Machine-learning estimates for known or invented materials

Calculations on HfO₂(001) [Pbca] covered by RbTbSe₂(10-14), fit 2 with ML-r2SCAN+rVV10 with HSE06 band edges (remark: 4f levels left out) yield a valence band offset (RbTbSe₂ relative to HfO₂) of 3.18 eV.

Calculations on P63/m Si3N4(10-10) on I-42d MgSiAs2(101) with ML-r2SCAN+rVV10 with HSE06 band edges yield a valence band offset (Si₃N₄ relative to MgSiAs₂) of -1.66 eV.